Machine-learning estimates, not calculations

We ran ML-predicted r2SCAN+rVV10 on ditungsten carbide (101) deposited on Ir$_4$Si$_5$(100) and found that its work of separation is 4.14 J/m².

We ran ML-predicted r2SCAN+rVV10 on cadmium(0001) deposited on YPt$_3$(100) and found that its work of separation is 2.9 J/m².

When Fm-3m Cu(100) on F-43m NiMnSb(111) is calculated with ML-predicted r2SCAN+rVV10, the work of separation is 2.83 J/m².

When aluminum diboride (0001) deposited on cubic copper(I) iodide (110) is calculated with ML-predicted r2SCAN+rVV10 (remark: this method failed a lab check: work of separation), the work of separation is 0.74 J/m².

When titanium diboride (0001) deposited on HoTl(110) is calculated with ML-predicted r2SCAN+rVV10, the work of separation is 3.59 J/m².

When Fm-3m Co2MnGe(111) on P63/mmc NiSb(10-10) is calculated with ML-predicted r2SCAN+rVV10, the work of separation is 2.89 J/m².

We ran ML-predicted r2SCAN+rVV10 on Cmcm TaB(001) on I4/mmm Ba2ZrO4(001) (remark: this method failed a lab check: work of separation) and found that its work of separation is 1.8 J/m².

We ran ML-predicted r2SCAN+rVV10 on PrMg(111) deposited on strontium metaantimonate (11$\bar{2}$0) (remark: this method failed a lab check: work of separation) and found that its work of separation is 3.87 J/m².

When Nb$_5$N$_6$(0001) deposited on MgMoN$_2$(0001) is calculated with ML-predicted r2SCAN+rVV10 (remark: this method failed a lab check: work of separation), the work of separation is 1.43 J/m².

We ran ML-predicted r2SCAN+rVV10 on Im-3m K(111) on P-3m1 SiTe2(0001) and found that its work of separation is 1.01 J/m².

When LaGa$_2$(10$\bar{1}$2) deposited on cesium bromide (110) is calculated with ML-predicted r2SCAN+rVV10 (remark: this method failed a lab check: work of separation), the work of separation is 0.56 J/m².

We ran ML-predicted r2SCAN+rVV10 on copper(100) deposited on AlGaN$_2$(110) [wurtzite (10-10)] (remark: this method failed a lab check: work of separation) and found that its work of separation is 2.09 J/m².

When P63/mmc Ta2AlC(0001) on P63/mmc Tl(10-11) is calculated with ML-predicted r2SCAN+rVV10, the work of separation is 2.32 J/m².

When I41/amd Mo2N(001) on Fd-3m C(111) is calculated with ML-predicted r2SCAN+rVV10 (remark: this method failed a lab check: work of separation), the work of separation is 5.17 J/m².

We ran ML-predicted r2SCAN+rVV10 on Si$_3$Ge(210) [diamond structure (310)] deposited on AgLaOS(001) and found that its work of separation is 1.65 J/m².

We ran ML-predicted r2SCAN+rVV10 on hexagonal cobalt(0001) deposited on iridium oxide (110) and found that its work of separation is 2.72 J/m².